# Output of a DFT surrogate for materials that may not exist (not first-principles results)

Y4Cr4Cu3PbS16 (P-6m2); ML-DFT (r2SCAN); formation energy with spin-orbit coupling: -1.2 eV/atom
CoSnVO6 (P4_2nm); ML-r²SCAN+U and HSE06; largest thickness coupling k2: 0.7 %
IrV3O9 (P-1); ML-r²SCAN with spin–orbit coupling; conduction spin splitting: 0 meV
Ba4Ta2InMoO12 (Immm); ML-r²SCAN+U; vibrational free energy (100 K): 52 meV/atom
SrLa2Zr2MoO11 (P3m1); ML-r²SCAN shifted to the HSE06 gap; refractive index at 589 nm: 2.2
NbRhP (Pnma); ML-DFT (r2SCAN); rms Fermi velocity: 2.8 ×10⁵ m/s
Co13Cu2 (P-1); ML-DFT (r2SCAN); interband ε2 (5 eV): 4.7
I2Hf(PO4)2 (P-3); ML-DFT (r2SCAN); electronic polarisability: 25 Å³ per formula unit
CuNbNiAs2 (C2/m); ML-DFT (r2SCAN); Poisson ratio: 0.33
Ca2Hg3NiO6 (P-3m1); ML-DFT (r2SCAN); density: 7.3 g/cm³
Fr2CsMg2F7 (I4/mmm); ML-r²SCAN+U and HSE06; highest polar longitudinal frequency: 478 cm-1
LiRaCuF6 (P312); ML-DFT (r2SCAN); estimated gap slope with log volume: -0.2 eV
Sr2GeSe4 (010) on a trigonal SiO2 (10-10) substrate, coincidence cell 2; ML-r²SCAN+rVV10; interface dipole: -2.8 eV
Y4In9Bi3O23 (P2/c); ML-DFT (r2SCAN); vibrational free energy (1000 K): -269 meV/atom
BaCuSbSe3 (P2); ML-r²SCAN+rVV10; hole mass (along c): 2.1 m_e
KYGe2O6 (C2/c); ML-r²SCAN shifted to the HSE06 gap; efficiency of an ideal solar cell 0.5 μm thick by direct absorption: 0 %
BaSnO2S (P4/mmm); ML-r²SCAN+U; mean sound speed: 3.7 km/s
Ba4Bi6Sb (P-6), (10-10) surface; ML-r²SCAN+rVV10; tensile surface stress averaged over directions: 0.2 N/m
Ca9Te2C9Se (P-1); ML-r²SCAN with spin–orbit coupling; valence spin splitting: 0.0 meV
Fe5Ni6Bi (Immm); ML-DFT (r2SCAN); spin polarisation of current: 74 %
Zn0.625Mg0.375S0.5625Se0.4375/ZnSSe (Se content 81.25%), coherently strained to (001)-oriented GaP0.875Sb0.125; ML-HSE06 with spin–orbit coupling; estimated first layer's gap: 3.1 eV
Y2Mg5Sc2Ge5Ru6 (Ibam); ML-DFT (r2SCAN); resistivity times mean free path: 32 ×10⁻¹⁶ Ω m²
Fr3WO3F3 (P-1); ML-DFT (r2SCAN); hydrostatic bulk modulus: 30 GPa
Hf2MgTi2Si2Pb (P-4m2); ML-DFT (r2SCAN); mean interband ε2 from 800 to 2500 nm: 33
La4Ga3Pb6N9O9 (P-1); ML-r²SCAN+rVV10; density: 8.0 g/cm³
Cs2Ti(AtO3)6 (R-3); ML-hybrid DFT (HSE06); estimated least direct gap with spin-orbit coupling: 3.3 eV
Co2SiNi2Ge (C2/m); ML-DFT (r2SCAN); rms Fermi velocity: 2.7 ×10⁵ m/s
LiTa2B5 (Pbam); ML-DFT (r2SCAN); permittivity at 633 nm (ε2): 17
sodalite-type Sr4Al6O12(SO4) (I-43m); ML-DFT (r2SCAN); hole density of states mass: 12 m_e
Sr2YMn2GaO7 (Cc); ML-r²SCAN+U; distance to the next valence band of its spin: 0.02 eV
PdPtAg14 (Amm2); ML-DFT (r2SCAN); highest plasma frequency: 6.9 eV
amorphous Hf0.52Al0.25Y0.23O0.704N0.704; ML-r²SCAN+rVV10 (remark: a learned potential made the glass); mean coordination of the cations: 5.4